# Learned estimates of DFT results for possibly hypothetical materials (not first-principles results)

ML-r2SCAN meta-GGA run on Se in Al at 650 K finished: free energy change per solute atom on segregation from the bulk to grain boundaries = -0.89 eV
ML-r2SCAN+rVV10 run on AgSn18PO30 [C2] finished: electron band mass = 1.34 m_e
ML-r2SCAN meta-GGA run on ordered Mg0.5Cd0.5S [Pmn2_1, orthorhombic] (remark: without LO-TO splitting) finished: highest optical phonon frequency at Γ = 352 cm^-1
ML-r2SCAN+U run on ZnMnF4 [P2/c] finished: predicted band gap Eg = 3.27 eV